Estimates, from a fitted model

For each compound: ML-estimated energy gap [electron volts]; ML-estimated thermal conductivity [W/(cm K)]; ML-estimated highest phonon frequency [cm⁻¹]; ML-estimated modulus of compression [GPa]
MoFe2TiO7 = 1.42 0.0217 848 100
ZnRe2Sr4O12 = 2.61 0.0173 875 110
PrSm3O5.76Se0.24 = 3.96 0.0181 578 140
Sc4SnS6.58Se0.42 = 1.64 0.0167 361 66
As2Y (P21/c) = 0.60 0.0249 242 76
BaTi2Te0.1O4.9 = 2.96 0.0212 866 120
Cs0.6K0.4SrPS4 (Pnma) = 3.80 0.0085 583 23
Sn2Hf3Mg9Te19 = 0.72 0.0074 257 31
Zn0.8Ca0.2O = 3.50 0.067 603 120
Si1.03As0.7N0.3 = 1.63 0.126 820 40
H2Fe3Se4O12 = 2.87 0.0260 1445 41
Li1.85Cu0.15ZnSnS4 = 2.34 0.0334 421 44
NdRbAl2ZnTe6 = 1.78 0.0064 326 21
ScNa3Ge2O7 = 5.01 0.0256 853 77
Bi5TlSe8 = 0.39 0.0076 172 42
In2S0.01Se2.99 = 1.73 0.0127 255 31
Sr2.8LaNb3Hg0.2O12 (R-3) = 3.90 0.0109 855 120
Er2BiAg3Se4Te2 = 0.85 0.00399 190 50
AsNi3Se4 = 0.57 0.079 271 75
GdCsTe2 = 2.34 0.0110 145 27
La0.3Y0.7H3 = 2.32 0.0395 1581 75
LiInGe2S6 = 3.03 0.0162 469 32
K3Ti3Te11 (P21/c) = 0.51 0.0081 277 22
RbLiBi0.03S0.97O4 = 5.39 0.0130 1196 28